At the ML-HSE level, a (011) slab of NbTl₂KO₄ in Pmn2₁, #31 (from the bulk band edges) shows an ionization energy of 5.06 eV. According to ML-r²SCAN, Ti4ZnBi in Cmmm has a plasma frequency of 2.76 eV. At the ML-GGA-PBEsol level, PtMn₃O₆ in P-6, #174 shows a bulk modulus of 188 GPa. According to ML-HSEsol, Ga₂NiTe₄ in I-4, #82 has an energy of formation of -0.30 eV/atom. At the ML-r²SCAN level, Y3HfMg6Zr2Rh7 in P4/mbm shows a plasma energy in r2SCAN of 2.78 eV. According to ML-DD-RSH-CAM with spin-orbit coupling, InBN2 in Pna21 has an estimated band gap of 3.04 eV. According to ML-r²SCAN+rVV10 with HSE06 band edges, the I-4 Ni₃P(110)/P3₂21 CaIr₂P₂(10-10) interface (remark: this method failed a lab check) has an electron barrier of 0.57 eV. According to ML-r²SCAN, ZnLaSi₃ in I4mm, #107 has an estimated band gap of 0.00 eV.